Estimates, from a fitted model

For each compound: ML-estimated formation energy [eV/at.]; ML-estimated polycrystalline shear modulus [GPa]; ML-estimated atomic volume Ω [Å³]; ML-estimated bulk modulus [GPa]
In(PH6)H2 0.18 6.2 12.65 9
Pb₇I₂F₁₂ -2.10 15.8 19.21 42
ZrPd₂ -0.77 38.3 16.81 150
LiCr₅Sn₃ -0.06 44.0 16.35 79
LiMnF6 -2.44 20.3 11.65 20
NaSiNO (R3m) -1.96 63 11.82 100
nickel dihydride 0.01 60 5.85 140
Ti₅C₃ -0.87 113 12.33 180
RbY2H7 -0.53 26.5 13.85 36
MgTeS4 -0.56 16.1 23.8 27
ClSbSe -0.56 11.9 26.8 26
Co0.24Cu0.76SO3 (Pnma) -1.23 26.1 12.34 53
tantalum oxytrifluoride -3.27 45.1 13.15 58
Sr₇H₁₂Br₂ -0.94 25.7 16.69 38
CeAgF4 -3.36 27.0 14.86 80
Ir₃Na₂O₇ -1.19 52 11.64 130